Properties predicted by machine learning for real and hypothetical materials (not calculations):

ML-r2SCAN0 run on HfYLaBaO6 in P21, #4 finished: ε_inf = 3.83